Neural-network predictions for materials that may not exist (not first-principles results):

Calculations on the (001) surface of Cd2Si2AsP3 (space group C2) (from the bulk band edges) with ML-r2SCAN yield an E_vac − E_VBM of 4.89 eV.

With ML-r2SCAN, we obtain for the (10-11) surface of BaCrSbO6 (space group P312) (from the bulk band edges) an E_vac − E_VBM of 6.05 eV.

Calculations on the (201) surface of Ho4HfSiO10 (space group P-1) (from the bulk band edges) with ML-HSE06 (remark: 4f levels left out) yield an E_vac − E_VBM of 7.45 eV.

Calculations on the (001) surface of SrTa2S6 (space group C2/m) (from the bulk band edges) with ML-r2SCAN+rVV10 yield an E_vac − E_VBM of 4.64 eV.